Estimated by a model fitted to DFT

At the ML-r²SCAN+rVV10 level, the interface between Tl(0001) and YAlO3(100) (remark: this method failed a lab check: a work of adhesion's change between two substrates) shows a work of separation (WoS) of 0.62 J m-2.
According to ML-r²SCAN+rVV10, a RuO2(101)/Fe3C(110) stack has a work of interfacial separation of 3.71 J m-2.
At the ML-r²SCAN+rVV10 level, Pm-3m NiAl(110) on R-3m TlBiS2(10-14) (remark: this method failed a lab check: work of separation) shows a work of interfacial separation of 1.29 J m-2.
According to ML-r²SCAN+rVV10, NiAl(110) on La-ended La2SiO5(010) (X1 oxyorthosilicate structure) (remark: this method failed a lab check: a work of adhesion's change between two substrates) has a work of separation (WoS) of 1.51 J m-2.
According to ML-r²SCAN+rVV10, F-43m ZnS(100) on Fm-3m K2Pt(110) has a work of interfacial separation of 0.86 J m-2.
At the ML-r²SCAN+rVV10 level, an ErAuSn(110)/LiI(110) stack shows a work of interfacial separation of 0.74 J m-2.
At the ML-r²SCAN+rVV10 level, an YPt3(100)/ScPd3(110) stack shows a work of interfacial separation of 4.2 J m-2.
According to ML-r²SCAN+rVV10, a NiSi(001)/MgSiN2(100) stack (remark: this method failed a lab check: work of separation) has a work of interfacial separation of 3.15 J m-2.
According to ML-r²SCAN+rVV10, Li(110) on Al2O3(01−12) (corundum structure) (remark: this method failed a lab check: a work of adhesion's change between two substrates) has a work of separation (WoS) of 1.22 J m-2.
At the ML-r²SCAN+rVV10 level, Ir(001) on B-ended W2B(001) (CuAl2 structure) (remark: this method has passed no lab check, and failed one on pairs that react) shows a work of separation (WoS) of 5.27 J m-2.
At the ML-r²SCAN+rVV10 level, Cmcm CaAg(001) on Pnma NdGaO3(001) (remark: this method failed a lab check: work of separation) shows a work of interfacial separation of 1.61 J m-2.
At the ML-r²SCAN+rVV10 level, an YPt2(111)/CrB4(001) stack shows a work of interfacial separation of 3.88 J m-2.